Approximate values: calculated results with some random noise added.

Estimated binding energy of the complex for Al$_\text{Si}^{-}$ + Cl$_\text{C}^{0}$ ⇌ (Al$_\text{Si}$-Cl$_\text{C}$)$^{-}$ (positive means attraction) for a Cl-on-C substitution complexed with an Al-on-Si substitution in 4H-SiC (approximate HSE06): about 0.9 eV.
The approximate r²SCAN+rVV10 with HSE06 band edges prediction for the p-type Schottky barrier of cubic Ca (111) on top of hexagonal BN (0001) (remark: this method failed a lab check: a barrier's change between two metals on one substrate) is about 4.75 eV.
Approximate r²SCAN+rVV10 with HSE06 band edges puts the electron barrier from In$_2$Se$_3$-oct into WSi$_2$N$_4$ for 1L-WSi$_2$N$_4$/1L-In2Se3-oct at about 2.09 eV.
The value we adopt for the approximate HSE06 hole barrier from Si into Si$_{0.75}$Ge$_{0.25}$ of the interface of Si on Si0.75Ge0.25(001) (remark: the alloy is an ordered stand-in) is -0.14 eV.
The entry for Pd migration by the vacancy mechanism in Al (Fm-3m, fcc, on Al's site, paired with a vacancy of Al) records the approximate r2SCAN Q$_d$ as 1.4 eV.
Evaluating the binding energy of the complex for neutral defects (positive means attraction) for a Se-on-S substitution complexed with a C-on-S substitution in 2H-MoS$_2$ with approximate HSE06 gives -0.12 eV.
The electron barrier from InP into In$_{0.6875}$Al$_{0.3125}$As$_{0.6875}$P$_{0.3125}$ for InP/In$_{0.6875}$Al$_{0.3125}$As$_{0.6875}$P$_{0.3125}$, pseudomorphic on InP(001), according to approximate HSE06+SOC, is about -0.1 eV.
The predicted E(dopant in In$_{0.5}$Al$_{0.5}$As) − E(dopant in InP) for substitutional Si on the Al or In site at the In$_{0.5}$Al$_{0.5}$As/InP(001) heterointerface (1.43×10¹⁴/cm²), using approximate r2SCAN, is about 0.24 eV.
Modelling cubic MgAl$_2$O$_4$ (100) on orthorhombic FeSe$_2$ (101) with approximate r²SCAN+rVV10 with HSE06 band edges, one finds that the electron barrier from FeSe$_2$ into MgAl$_2$O$_4$ is 2.02 eV.
